| Formula | Space group | Case | Functional | Remark | Result |
|---|---|---|---|---|---|
| tetragonal nickel (Ni) | I4/mmm | Ni(i) diffusion, path: the easiest | ML-r2SCAN on a learned potential's paths | - | E_mig 0.09 eV |
| monoclinic La2AgAu(010) slab | Pm | - | ML-DFT-r2SCAN | - | electron work function 2.96 eV |
| defect spinel Zn2Ti3O8 | - | Cl substituting for O | ML-DFT-HSE06 | further charges may be stable | (0/+) thermodynamic transition level above the valence band edge 3.94 eV |
| junction between germanium and AlGaP (93.75% Al), coherently strained to (001)-oriented GaAs | - | - | ML-HSE06 with spin–orbit coupling | this method failed a lab check | hole barrier from the first layer into the second layer 1.49 eV |
| amorphous Si18.5Sr12.3Ta7.7O47.3N14.1 | - | - | an ML model of a learned potential | - | density 4.44 g cm⁻³ |
| monoclinic Zn16Te12SeS3 | P2_1/c | - | ML-r2SCAN and r2SCAN+rVV10 | - | static dielectric constant κ 10.4 |
| amorphous La31.8Ti3.9Al3.5O60.8 | - | - | ML-DFT-r2SCAN | a learned potential made the glass | ε(0) 24.8 |
| amorphous La29.8Ga4.2W3.8O62.3 | - | - | ML-r2SCAN+rVV10 | a learned potential made the glass | modulus of elasticity in tension 77 GPa |
| monoclinic Mg2Sn2As3P | C2 | - | ML-HSE06 with spin-orbit coupling where it matters, averaged at 300 K, over all directions | - | average effective mass of holes with the HSE06 hybrid functional 0.46 m0 |
| cubic barium oxide (100) covered by fcc actinium(110), coincidence cell 2 | - | - | ML-r2SCAN+rVV10 | this method failed a lab check | work of separation W_sep 0.87 J m-2 |
| tetragonal Cu2InAlS4 | I-4 | - | ML-r2SCAN+rVV10 | - | modulus of elasticity in shear 31.2 GPa |
| trigonal KLi2FeO3 | P-3 | O monovacancy | ML-DD-RSH-CAM | further charges may be stable | (0/+) thermodynamic transition level above the valence band edge 3.70 eV |
| MnCuMgP2 | Pmn21 | - | ML-r2SCAN+rVV10 | - | estimated energy band gap 0.00 eV |
| amorphous Al17.7Ga13.5Mg11O57.8 | - | - | ML-DFT-r2SCAN | a learned potential made the glass | formation energy per atom (ΔEf) -2.76 eV atom⁻¹ |
| copper(111)/potassium bromide (110) | - | - | ML-r2SCAN+rVV10 with HSE06 band edges | - | n-type barrier height 2.30 eV |
| amorphous Al19.8Zr9.2La9.2O61.8 | - | - | ML-r2SCAN+rVV10 | a learned potential made the glass | density 4.68 g cm⁻³ |
| amorphous Al21.1La13Ta4.2O61.7 | - | - | an ML model of a learned potential | - | density 5.00 g cm⁻³ |
| tetragonal Mn4Te(101) slab | I-42d | - | ML-DFT-r2SCAN | - | surface energy per unit area 0.75 J m-2 |
| Ru with K in solid solution (800 K) | - | - | ML-DFT-r2SCAN | - | GB segregation free energy -1.70 eV |
| tetragonal Al2SiO4F2 | P4_2/mnm | single Al ↔ Si site swap, charge: 0 | ML-DFT-r2SCAN | - | energy cost of swapping two nearby atoms 1.37 eV |
| trigonal Sr3Al3Ge2SbO14 | P321 | Fe substituting for Ge | ML-r2SCAN with HSE06 band edges | further charges may be stable | (-/0) thermodynamic transition level above the valence band edge 2.56 eV |
| rhodium (Rh) | - | isolated Hf solute atom | ML-DFT-r2SCAN | - | solution energy relative to the elemental solute -2.62 eV |
| amorphous Hf36Al35Ir29 oxide | - | - | ML-r2SCAN+rVV10 | a learned potential made the glass | formation energy per atom (E_form) -2.94 eV atom⁻¹ |
| Cu3Au(111)/α-cristobalite-structured silica(101) | - | - | ML-r2SCAN+rVV10 with HSE06 band edges | - | n-type barrier height 4.01 eV |